A fitted model's guesses for real and hypothetical materials (not simulated directly):

ML-r2SCAN+rVV10 run on NaFr2FTe (P4/mmm) finished: effective mass of electrons = 0.237 mₑ